Estimated by a model fitted to DFT

[estimated r²SCAN+rVV10] Co (110) [Fm-3m] on CuBS2 (101) [I-42d] (remark: this method failed a lab check: work of separation): work of separation (WoS) = 2.3 J m-2
[estimated r²SCAN+rVV10] Mo5Si3 (101) (W5Si3 type) covered by Ba (110) (remark: this method has passed no lab check, and failed one on pairs that react): interfacial cleavage energy = 2.1 J m-2
[estimated r²SCAN+rVV10] Ru (10-10) [P6_3/mmc] on VNi3 (001) [I4/mmm]: work of separation (WoS) = 5.8 J m-2
[estimated r²SCAN+rVV10] NbN (10-10) [P-6m2] on Li2O (111) [Fm-3m] (remark: this method failed a lab check: work of separation): work of separation (WoS) = 0.8 J m-2
[estimated r²SCAN+rVV10] LuPd (110) [Pm-3m] on Zr3Te (110) [I-4]: work of separation (WoS) = 2.9 J m-2
[estimated r²SCAN+rVV10] Mo2B (001) [I4/mcm] on SrTl (110) [Pm-3m]: work of separation (WoS) = 2.3 J m-2
[estimated r²SCAN+rVV10] RbYS2 (10-14) [R-3m] on Cu2HgSiTe4 (110) [I-42m]: work of separation (WoS) = 0.5 J m-2
[estimated r²SCAN+rVV10] ScAl3 (100) [Pm-3m] on MoN (10-10) [P6_3mc]: work of separation (WoS) = 3.4 J m-2
[estimated r²SCAN+rVV10] LuRh2 (100) [Fd-3m] on W (111) [Pm-3n]: work of separation (WoS) = 5.3 J m-2
[estimated r²SCAN+rVV10] PdCoO2 (01-12) [R-3m] on HfS3 (001) [P2_1/m] (remark: this method failed a lab check: work of separation): work of separation (WoS) = 0.5 J m-2
[estimated r²SCAN+rVV10] Ta2B (101) [I4/mcm] on MoSe2 (0001) [P6_3/mmc] (remark: this method failed a lab check: work of separation): work of separation (WoS) = 1.4 J m-2
[estimated r²SCAN+rVV10] Pa-3 PdAs2(111) on Fm-3m Rb2O(111) (remark: this method failed a lab check: work of separation): work of separation (WoS) = 0.9 J m-2
[estimated r²SCAN+rVV10] TaB2 (0001) [P6/mmm] on LaNi2 (100) [Fd-3m]: work of separation (WoS) = 4 J m-2
[estimated r²SCAN+rVV10] NbSi2 (0001) [P6_222] on Ag2BaSnSe4 (010) [I222] (remark: this method failed a lab check: work of separation): work of separation (WoS) = 1.3 J m-2
[estimated r²SCAN+rVV10] La(001) on Zr-ended SrZrO3(101) (orthorhombic perovskite structure) (remark: this method failed a lab check: a work of adhesion's change between two substrates): interfacial cleavage energy = 1.7 J m-2
[estimated r²SCAN+rVV10] Ta(110) on TiSi2(111) (C54 structure) (remark: this method has passed no lab check, and failed one on pairs that react): interfacial cleavage energy = 4 J m-2
[estimated r²SCAN+rVV10] Ti3AlC (110) [Pm-3m] on MnF2 (100) [P4_2/mnm] (remark: this method failed a lab check: work of separation): work of separation (WoS) = 2.6 J m-2
[estimated r²SCAN+rVV10] Ti2GaN (0001) [P6_3/mmc] on BiFeO3 (11-20) [R3c] (remark: this method failed a lab check: work of separation): work of separation (WoS) = 5.1 J m-2
[estimated r²SCAN+rVV10] NbRh3 (111) [Pm-3m] on TaN (11-20) [P-62m]: work of separation (WoS) = 3.2 J m-2
[estimated r²SCAN+rVV10] P4/mmm MnAl(001) on Pm-3m TmMg(100): work of separation (WoS) = 2.8 J m-2
[estimated r²SCAN+rVV10] P63/mmc Ru(10-10) on Cmcm TiSi2(001): work of separation (WoS) = 5.1 J m-2
[estimated r²SCAN+rVV10] YPO4 (100) (zircon type) covered by Be (0001) (remark: this method failed a lab check: a work of adhesion's change between two substrates): interfacial cleavage energy = 0.7 J m-2
[estimated r²SCAN+rVV10] Mo3Ga (100) [Pm-3n] on Rb2O (100) [Fm-3m] (remark: this method failed a lab check: work of separation): work of separation (WoS) = 0.8 J m-2
[estimated r²SCAN+rVV10] Ti5Si4 (001) [P4_12_12] on Ta2Se (001) [P4/nmm]: work of separation (WoS) = 1.3 J m-2